Estimates for ideal, clean interfaces

Li(110) with a Pt3Si(11-1) overlayer was studied in surrogate r2SCAN+rVV10, where its work of separation equals 3.02 J/m².

ZrTe3(001) with a CuSe2(001) overlayer was studied in surrogate r2SCAN+rVV10, where its work of separation equals 0.32 J/m².

Within surrogate r2SCAN+rVV10, MoSi2(101) with an IrSi(011) overlayer is found to have a work of separation of 3.04 J/m².

AlPO4(10−12) with a Ti(0001) overlayer was studied in surrogate r2SCAN+rVV10 (remark: this method failed a lab check: a work of adhesion's change between two substrates), where its work of separation equals 2.38 J/m².

Zn(0001) with a ScRh3(111) overlayer was studied in surrogate r2SCAN+rVV10, where its work of separation equals 2.96 J/m².

P63/mmc Sm(0001) on P4/nmm LaCuOSe(101) was studied in surrogate r2SCAN+rVV10 (remark: this method failed a lab check: work of separation), where its work of separation equals 1.87 J/m².

Within surrogate r2SCAN+rVV10, K2PtS2(011) with a PtGe(011) overlayer (remark: this method failed a lab check: work of separation) is found to have a work of separation of 0.85 J/m².

TlInTe2(110) with a Bi2TeO6(110) overlayer was studied in surrogate r2SCAN+rVV10, where its work of separation equals 0.83 J/m².